- Fe3Pt on AlGaN2(000-1): ML-r²SCAN with HSE06 band edges (remark: this method failed a lab check) n-type Schottky barrier 2.24 eV
- Nb3Ir/AlGaN2(10-10): ML-r²SCAN with HSE06 band edges (remark: this method failed a lab check) n-type Schottky barrier 1.73 eV